Surrogate-model predictions

Q: What does estimated DFT-HSE06 give for the titanium–zirconium complex (Ti_Si–Zr_Si) in beta-Si3N4 (No. 176)?
A: The binding energy of the complex (> 0 is attractive) for (Ti_Si-Zr_Si)^{3-} formed from Ti_Si^{-} + Zr_Si^{2-} is -0.39 eV.

Q: What does ML-predicted DFT-HSE06 give for Na on Ga's site next to Ta on Ga's site in wurtzite GaN (P63mc)?
A: The binding energy of the complex (> 0 is attractive) for (Na_Ga-Ta_Ga)^{+} formed from Na_Ga^{-} + Ta_Ga^{2+} is 1.41 eV.

Q: What does ML-predicted DFT-HSE06 give for the bismuth–copper complex (Bi_Ge–Cu_i) in Ge?
A: The binding energy of the complex (> 0 is attractive) for (Bi_Ge-Cu_i)^{2+} formed from Bi_Ge^{+} + Cu_i^{+} is -0.32 eV.

Q: What does ML-estimated DFT-HSE06 give for Ba on Ti's site next to F on O's site in anatase TiO2 (I41/amd)?
A: The binding energy of the complex (> 0 is attractive) for neutral pair from neutral constituents is 2.53 eV.

Q: What does surrogate DFT-HSE06 give for the gallium–phosphorus complex (Ga_La–P_Al) in rhombohedral perovskite LaAlO3?
A: The binding energy of the complex (> 0 is attractive) for (Ga_La-P_Al)^{0} formed from Ga_La^{0} + P_Al^{0} is 0.79 eV.

Task: estimate the estimated DFT-HSE06 result for In on Zr's site next to Na on Zr's site in monoclinic ZrO2 (P21/c).
Answer: binding energy of the complex (> 0 is attractive) for neutral pair from neutral constituents 1.4 eV

Task: estimate the surrogate DFT-HSE06 result for the arsenic–titanium complex (As_In–Ti_Ga) in CuAu-I ordered In0.5Ga0.5As (an ordered alloy).
Answer: binding energy of the complex (> 0 is attractive) for (As_In-Ti_Ga)^{2+} formed from As_In^{+} + Ti_Ga^{+} -0.17 eV

Task: estimate the estimated DFT-HSE06 result for the beryllium–lanthanum complex (Be_Ga–La_Zn) in InGaZnO4 (No. 10) (an ordered alloy).
Answer: binding energy of the complex (> 0 is attractive) for (Be_Ga-La_Zn)^{0} formed from Be_Ga^{-} + La_Zn^{+} 0.72 eV

Q: What does estimated DFT-HSE06 give for Sb on In's site next to interstitial H in zinc-blende InP (F-43m)?
A: The binding energy of the complex (> 0 is attractive) for (Sb_In-H_i)^{3+} formed from Sb_In^{2+} + H_i^{+} is -0.64 eV.

Q: What does ML-estimated DFT-HSE06 give for the gallium–gallium complex (Ga_i–Ga_i) in monoclinic Ga2O3?
A: The binding energy of the complex (> 0 is attractive) for (Ga_i-Ga_i)^{0} formed from Ga_i^{+} + Ga_i^{+} + 2 e⁻ is 0.69 eV.

Task: estimate the ML-predicted DFT-HSE06 result for C on Cu's site next to Nb on Cu's site in Cu2O (Pn-3m).
Answer: binding energy of the complex (> 0 is attractive) for (C_Cu-Nb_Cu)^{3+} formed from C_Cu^{+} + Nb_Cu^{2+} -0.48 eV

Task: estimate the ML-estimated DFT-HSE06 result for the boron–vacancy complex (B_Si–V_Zr) in zircon (ZrSiO4).
Answer: binding energy of the complex (> 0 is attractive) for EF = Ev + Eg/2 -1.12 eV

Task: estimate the ML-predicted DFT-HSE06 result for the barium–phosphorus complex (Ba_Al–P_O) in alpha-Al2O3 (No. 167).
Answer: binding energy of the complex (> 0 is attractive) for (Ba_Al-P_O)^{4+} formed from Ba_Al^{+} + P_O^{3+} 4.84 eV

Q: What does ML-predicted DFT-HSE06 give for the beryllium–copper complex (Be_C–Cu_i) in diamond (C)?
A: The binding energy of the complex (> 0 is attractive) for (Be_C-Cu_i)^{+} formed from Be_C^{0} + Cu_i^{+} is 2.66 eV.

Task: estimate the ML-DFT-HSE06 result for the molybdenum–tellurium complex (Mo_Sn–Te_O) in tetragonal rutile SnO2.
Answer: binding energy of the complex (> 0 is attractive) for neutral pair from neutral constituents 0.52 eV

Task: estimate the ML-estimated DFT-HSE06 result for a complex of a gallium-for-oxygen substitution and the vanadium interstitial in hexagonal GeO2.
Answer: binding energy of the complex (> 0 is attractive) for EF = Ev + Eg/2 1.55 eV